A machine-learned model estimated all of the following values to approximate the stated functional; they are not calculations or measurements. Some random noise has been added.

The estimated HSE06 defect-defect binding energy for the first-neighbour pair formed by a single Cd atom replacing Si and the Si monovacancy in silicon (remark: all defects neutral) is 2.6 eV.
Estimated HSE06 puts the pair binding strength (energy by which the neutral pair lies below its separate neutral constituents) for the nearest-neighbour pair of an interstitial Na atom and the S_Ge substitutional defect in SiGe at 0.74 eV.
For the complex formed when the Ta interstitial joins a vacancy with three S on neighbouring lattice sites in Si (remark: all defects neutral), the interstitial-to-cluster binding energy expected from estimated HSE06 is 1.9 eV.
For the nearest-neighbour configuration of a single Sc interstitial and substitutional Sr in Si (Fd-3m), the neutral binding energy (referenced to the two isolated neutral defects, positive if pairing is favoured) at the estimated HSE06 level of theory is 2.6 eV.
The estimated HSE06 prediction for the pair stabilization energy (energy saved by combining two neutral defects into a neutral complex) of one Br atom in place of a host Si atom and Re at a site normally held by Si in adjacent positions in the Si (Fd-3m) lattice is 2.07 eV.
The table lists the estimated HSE06 pair binding energy (energy of the isolated neutral defects minus that of the neutral pair) for the 1NN complex of a single Ta interstitial with an interstitial Ni atom in Ge as about 0.9 eV.
Turning to the dopant-decorated vacancy Be3V in Ge (Fd-3m) after capturing an interstitial Zr atom, the estimated HSE06 trapping energy (energy released when the neutral cluster binds one more neutral interstitial) amounts to about 2.65 eV.
In estimated HSE06, the incremental binding energy (separate cluster and interstitial minus the combined complex, all neutral) associated with a single Te4V defect in germanium after capturing the Zn_i defect is about 0.92 eV.
With the estimated HSE06 functional, the stepwise interstitial binding energy for Ag at an interstitial site added to a vacancy with four B on neighbouring lattice sites in Si (remark: all defects neutral) works out to 3.8 eV.
Modelling SiGe with an interstitial Au atom sitting right next to the Mg-on-Ge substitution with estimated HSE06, one finds that the pair binding energy (energy of the isolated neutral defects minus that of the neutral pair) is 3.01 eV.
Modelling a vacancy whose nearest neighbours include four Sb in germanium after capturing Ru at an interstitial site with estimated HSE06, one finds that the neutral-interstitial binding energy is 1.96 eV.
Estimated HSE06 | one Cr atom in an interstitial position trapped by a vacancy decorated with three N on adjacent substitutional sites in Si (Fd-3m) | trap binding energy (last interstitial only, all species neutral, positive if trapped) | about 0.73 eV
The binding energy (energy released when two neutral defects form a neutral pair) that estimated HSE06 assigns to the Al-on-Ge substitution next to Y at a site normally held by Si in SiGe, ordered as zinc blende (the real alloy is random) is about 1.2 eV.
If you need the pairing energy (isolated neutral defects minus neutral pair, positive if bound) for SiGe containing interstitial Cr and the W_Si substitutional defect as nearest neighbours, estimated HSE06 gives 2.2 eV.
For a system consisting of one Fe atom in place of a host Si atom with one Zn atom in an interstitial position as its nearest neighbour in Si (Fd-3m), the estimated HSE06 binding energy (separated minus paired, all defects neutral) is about 2.7 eV.
For the trap binding energy (last interstitial only, all species neutral, positive if trapped) for an interstitial Co atom attached to a vacancy whose nearest neighbours include one Be in Ge, the estimated HSE06 value is 3.00 eV.
With exchange and correlation described by estimated HSE06, the stepwise interstitial binding energy for silicon containing an interstitial Mo atom attached to a monovacancy with four Ge substituted in its first shell (remark: all defects neutral) is 2.5 eV.
